At the ML-r²SCAN level, Ca5N3 (C2/m) shows a DOS at EF of 0.080 per eV per atom.
According to ML-r²SCAN+rVV10, Bi3La5 (P63/mcm) has a DOS at EF of 0.75 per eV per atom.